Output of a DFT surrogate for materials that may not exist:

P6₃mc cadmium selenide (112̄0)/Cmcm Hf₃AlN(010) interface / ML-r²SCAN+rVV10 (remark: this method failed a lab check) / W_sep: 2.75 J/m^2